Estimates for ideal, clean interfaces

{"formula": "I4/mmm TiGa3(001) on Cmcm NiB(111)", "xc": "ML-r²SCAN+rVV10", "W_sep [J m⁻²]": 3.1}
{"formula": "Im-3m V(110) on R-3c LaAlO3(10-14)", "xc": "ML-r²SCAN+rVV10", "remark": "this method failed a lab check: work of separation", "W_sep [J m⁻²]": 2.3}
{"formula": "SrGa₄ (101) [I4/mmm] deposited on Sn (110) [I4₁/amd]", "xc": "ML-r²SCAN+rVV10", "W_sep [J m⁻²]": 1.3}
{"formula": "FePt (001) [P4/mmm] deposited on ZnAl₂S₄ (100) [Fd-3m]", "xc": "ML-r²SCAN+rVV10", "remark": "this method failed a lab check: work of separation", "W_sep [J m⁻²]": 2.4}